ML-r²SCAN predicts that BaY2Co (space group P-3m1) has a bulk over shear modulus of 2.00.
ML-r²SCAN gives TiFe2C (space group P4/nmm) a bulk over shear modulus of 1.84.
ML-r²SCAN predicts that Li3Ca7Ga14Bi14Rh (space group Amm2) has a bulk over shear modulus of 1.79.
ML-r²SCAN predicts that Na2Tl6AgRhCl2F18 (space group Cc) has a bulk over shear modulus of 2.84.
ML-r²SCAN predicts that ScMn6Si6 (space group P6/mmm) has a bulk over shear modulus of 1.32.
ML-r²SCAN predicts that TaW2Cr (space group Immm) has a bulk over shear modulus of 2.25.
ML-r²SCAN gives ScRhPtCu (space group I-42m) a bulk over shear modulus of 2.67.
ML-r²SCAN gives NaCa2La7Ni7Ge7 (space group Imma) a bulk over shear modulus of 2.32.
ML-r²SCAN predicts that Y3Pt2Ge3 (space group Cmcm) has a bulk over shear modulus of 1.83.
ML-r²SCAN gives Sm3Mn2Zn9Pt4 (space group Cmmm) a bulk over shear modulus of 2.46.
ML-r²SCAN predicts that Ge5P4Pd8Rh (space group P3m1) has a bulk over shear modulus of 3.45.
ML-r²SCAN gives U5Cu4Pd5O2 (space group P4/mmm) a bulk over shear modulus of 3.05.
ML-r²SCAN predicts that ScAlGeO5 (space group Pbam) has a bulk over shear modulus of 1.98.
ML-r²SCAN gives VIrAs (space group Pnma) a bulk over shear modulus of 2.06.
ML-r²SCAN gives Mg2Sc2PIr3Rh (space group Amm2) a bulk over shear modulus of 2.26.
ML-r²SCAN gives CaAs2O4 (space group P4_2/mbc) a bulk over shear modulus of 2.36.
ML-r²SCAN predicts that Ni2RuPd3P4 (space group P-4m2) has a bulk over shear modulus of 3.73.
ML-r²SCAN predicts that Bi5Fe4S10 (space group Cm) has a bulk over shear modulus of 2.18.
ML-r²SCAN predicts that Pd5Si (space group C2/m) has a bulk over shear modulus of 3.85.
ML-r²SCAN predicts that Nb2O5 (space group C2/c) has a bulk over shear modulus of 2.04.
ML-r²SCAN predicts that DyAgGe (space group P-62m) has a bulk over shear modulus of 1.64.
ML-r2SCAN+rVV10 gives La2YAs3 (space group P-3m1) a bulk over shear modulus of 1.56.
ML-r²SCAN gives Ca5Ir19P12 (space group P-62m) a bulk over shear modulus of 2.76.
ML-r²SCAN predicts that VRu4Ge3 (space group R-3m) has a bulk over shear modulus of 2.76.
ML-r²SCAN gives Ni2AlS4 (space group Imma) a bulk over shear modulus of 2.25.
ML-r²SCAN gives Hf15Zr7ScMn12Ir3 (space group Pmm2) a bulk over shear modulus of 1.71.
ML-r²SCAN predicts that Ba8Ca16PdPt2 (space group P2/m) has a bulk over shear modulus of 1.85.
ML-r²SCAN predicts that Pd5Sr2F2 (space group C2/m) has a bulk over shear modulus of 3.02.
ML-r²SCAN gives Hf2B3 (space group Cmcm) a bulk over shear modulus of 1.093.
ML-r2SCAN+rVV10 gives ZnSb2Te4 (space group Fd-3m) a bulk over shear modulus of 2.89.
ML-r²SCAN predicts that Sc3WO6(BO3) (space group P6_3) has a bulk over shear modulus of 2.18.
ML-r²SCAN gives Pt2Rh4Ir2B (space group I4/mmm) a bulk over shear modulus of 2.49.